Estimates for ideal, clean interfaces

With surrogate r2SCAN+rVV10, we obtain for Ti5Te4(100) (I4/m)/Ba3V2O8(0001) (R-3m) (remark: this method failed a lab check: work of separation) a separation work of 0.23 J m-2. With surrogate r2SCAN+rVV10, we obtain for Ca(111) (Fm-3m)/RbCl(100) (Fm-3m) (remark: this method failed a lab check: work of separation) a separation work of 0.17 J m-2. With surrogate r2SCAN+rVV10, we obtain for Fm-3m Yb(110) on P21/c MoO2(10-1) a separation work of 2.21 J m-2. With surrogate r2SCAN+rVV10, we obtain for TaB2(10-11) (P6/mmm)/AuZn(100) (Pm-3m) a separation work of 2.47 J m-2. With surrogate r2SCAN+rVV10, we obtain for Ti(0001) (P63/mmc)/PbS(111) (Fm-3m) (remark: this method failed a lab check: work of separation) a separation work of 3.01 J m-2. Calculations on Mo5Si3(101) (I4/mcm)/Nb2GaC(0001) (P63/mmc) with surrogate r2SCAN+rVV10 yield a separation work of 4.75 J m-2. With surrogate r2SCAN+rVV10, we obtain for BaZrO3(110) (Pm-3m)/Si2CN4(100) (Aea2) a separation work of 1.67 J m-2. With surrogate r2SCAN+rVV10, we obtain for P6/mmm AlB2(10-12) on F-43m NiMnSb(111) a separation work of 3.08 J m-2. Calculations on MgAl2Se4(0001) (R-3m)/BeTe(111)B (F-43m) with surrogate r2SCAN+rVV10 yield a separation work of 0.23 J m-2. With surrogate r2SCAN+rVV10, we obtain for P4/mmm MnPt(110) on Pnma BiCuS2(100) (remark: this method failed a lab check: work of separation) a separation work of 1.86 J m-2. With surrogate r2SCAN+rVV10, we obtain for HgIn(10-14) (R-3m)/LaRh2(111) (Fd-3m) a separation work of 2.45 J m-2. With surrogate r2SCAN+rVV10, we obtain for Cmcm YGe3(001) on Im-3m Na(110) a separation work of 1.13 J m-2. With surrogate r2SCAN+rVV10, we obtain for Pt(110) (Fm-3m)/HfO2(001) (P42/nmc) (remark: this method failed a lab check: work of separation) a separation work of 1.46 J m-2. Calculations on Al(110) (Fm-3m)/Ca2Ge(001) (Pnma) with surrogate r2SCAN+rVV10 (remark: this method failed a lab check: work of separation) yield a separation work of 1.48 J m-2. With surrogate r2SCAN+rVV10, we obtain for Ti3AlC(100) (Pm-3m)/Ni3P(110) (I-4) a separation work of 3.85 J m-2. Calculations on NiPS3(001) (C2/m)/CaPdF6(01-12) (R-3) with surrogate r2SCAN+rVV10 yield a separation work of 0.33 J m-2. Calculations on PdGa(111) (P213)/InSe(0001) (P63/mmc) with surrogate r2SCAN+rVV10 (remark: this method failed a lab check: work of separation) yield a separation work of 0.97 J m-2. Calculations on the Ta(110)/TaN-terminated Ta2N(11−21) (ε-Fe2N type) interface with surrogate r2SCAN+rVV10 (remark: this method has passed no lab check, and failed one on pairs that react) yield an ideal work of separation (W_sep) of 4.59 J m-2. With surrogate r2SCAN+rVV10, we obtain for Zn(10-10) (P63/mmc)/CaHCl(001) (P4/nmm) (remark: this method failed a lab check: work of separation) a separation work of 0.27 J m-2. With surrogate r2SCAN+rVV10, we obtain for Sr3GeO(100) (Pnma)/BaTiO3(010) (Amm2) a separation work of 1.03 J m-2. With surrogate r2SCAN+rVV10, we obtain for Ni(001) on Al2SiO5(101) (andalusite structure) (remark: this method failed a lab check: a work of adhesion's change between two substrates) an ideal work of separation (W_sep) of 1.23 J m-2. With surrogate r2SCAN+rVV10, we obtain for Pm-3m RuAl(111) on F-43m CdSe(111)A (remark: this method failed a lab check: work of separation) a separation work of 1.98 J m-2. Calculations on Cmcm InI(001) on Pnma Sr2Si(010) with surrogate r2SCAN+rVV10 yield a separation work of 1.23 J m-2. Calculations on V3Si(100) (Pm-3n)/HoTl(100) (Pm-3m) with surrogate r2SCAN+rVV10 yield a separation work of 3.2 J m-2.